Approximate values from a learned model for real and hypothetical materials (not simulated directly):

crystal & space group & case & functional & remark & result \\
\hline
Ge1 Pt1 Ru5 Sn6 & P4/mmm & - & ML-r²SCAN & - & plasma energy 4.00 eV \\
strontium triarsenide & C2/m & - & an ML model of an optimally tuned hybrid with spin-orbit coupling & - & estimated band gap 0.46 eV \\
Ba1 Cu2 Se4 Si1 & I222 & - & ML-r²SCAN+rVV10 & - & m$_{h}$ 0.47 m₀ \\
La2Al8Se7S7 & Pmn21 & (100) surface, from the bulk band edges & ML-r²SCAN & - & IP 5.21 eV \\
Co(0001)/HfSiO$_{4}$(100) & - & - & ML-r²SCAN+rVV10 & this method failed a lab check & work of interfacial separation per unit area 1.04 J/m² \\
Ca$_{2}$RhPt$_{3}$Ge$_{4}$ (calcium rhodium platinum germanide) & P$\bar{4}$m2 & neutral V$_\text{Ge}$, under germanium-rich conditions & ML-r²SCAN & - & defect formation energy 1.29 eV \\
LaPd$_{3}$Si$_{2}$ (lanthanum palladium silicide) & Im$\bar{3}$m & - & ML-GGA-PBEsol & - & G-modulus 52 GPa \\
Ca$_{3}$YAs$_{3}$ (calcium yttrium arsenide) & P2$_{1}$3 & - & ML-r²SCAN & - & total (electronic + ionic) dielectric constant 22.9 \\